Surrogate-model predictions (not first-principles results).

BaPd2S2 [Pnma]
functional: ML-r²SCAN
vibrational free energy (50 K): 28 meV/atom

YZnInTe₃ [Cmcm]
functional: ML-r²SCAN+rVV10
vibrational free energy (50 K): 16 meV/atom

Zr4O2N3 [R-3m]
functional: ML-r²SCAN
vibrational free energy (50 K): 64 meV/atom

TiVAt₆ [P3̄1m]
functional: ML-r²SCAN
vibrational free energy (50 K): 15 meV/atom